- TiSnTe [No. 129]: ML-HSE06 estimated energy gap 0.00 eV
- KLiSrGeO4 [I-4]: ML-HSE06 estimated energy gap 5.79 eV
- Rb<sub>2</sub>WO<sub>3</sub>(TeO<sub>3</sub>) [No. 11]: ML-HSE06 estimated energy gap 4.68 eV
- PbTi<sub>3</sub> [No. 113]: ML-HSE06+D3 estimated energy gap 0.00 eV